Output of a DFT surrogate for real and hypothetical materials (not calculations)

Calculations on LiCa4GaAs4 (No. 25) with ML-r2SCAN yield an ε(0) of 17.6.
With ML-r²SCAN and HSE06, we obtain for K6VNi4O3F19 (No. 2) an ε(0) of 6.06.
Calculations on InGaTeS (No. 19) with ML-HSE06+D3 yield an ε(0) of 13.9.
With ML-r²SCAN and r²SCAN+rVV10, we obtain for ZnGaAlSSe3 (No. 81) an ε(0) of 8.7.
With ML-r²SCAN+U and HSE06, we obtain for ZnFeScO4 (No. 74) an ε(0) of 17.0.
Calculations on Ba10Ca2CdAs8 (No. 36) with ML-r²SCAN and r²SCAN+rVV10 yield an ε(0) of 19.4.
With ML-r2SCAN, we obtain for CsRb2GdF6 (No. 12) an ε(0) of 7.5.
With ML-r²SCAN and r²SCAN+rVV10, we obtain for Ba2YInS5 (Cmc21) an ε(0) of 12.9.
Calculations on ZnInBiTe3Se (No. 1) with ML-r²SCAN and r²SCAN+rVV10 yield an ε(0) of 19.8.
With ML-r²SCAN, with HSE06's ε∞, we obtain for Co2Ni4Sn3O15 (Cc) an ε(0) of 14.1.
Calculations on InGaSiSe2S2 (No. 164) with ML-r²SCAN and HSE06 yield an ε(0) of 9.1.
With ML-r2SCAN, we obtain for ScInN2 (No. 26) an ε(0) of 12.3.
Calculations on Cs4Sb2H3 (No. 155) with ML-r2SCAN yield an ε(0) of 8.6.
With ML-r²SCAN+U and HSE06, we obtain for NaFeI3 (No. 62) an ε(0) of 9.2.
Calculations on K2Mg4ScSbTe5 (Pc) with ML-r2SCAN yield an ε(0) of 10.9.
Calculations on Al2TeO2 (No. 109) with ML-r²SCAN and r²SCAN+rVV10 yield an ε(0) of 8.3.
Calculations on K3PO4 (tripotassium phosphate) (No. 62) with ML-r2SCAN yield an ε(0) of 7.0.
With ML-r²SCAN and HSE06, we obtain for La5Ti2Tc2O17 (Ccce) an ε(0) of 42.0.
Calculations on Ac2Se2MoO12 (No. 19) with ML-HSE06 yield an ε(0) of 8.7.
Calculations on K6Mg3NiBr14 (No. 139) with ML-r²SCAN+U+rVV10 and HSE06 yield an ε(0) of 7.6.
Calculations on YInTeS (No. 160) with ML-r²SCAN, with HSE06's ε∞ yield an ε(0) of 28.0.
Calculations on MgBeSi2P4 (No. 82) with ML-r2SCAN yield an ε(0) of 10.2.
Calculations on CaPO3F (P21/c) with ML-HSE06 yield an ε(0) of 7.6.
Calculations on C6H4CoN4O2 (No. 33) with ML-r2SCAN yield an ε(0) of 4.52.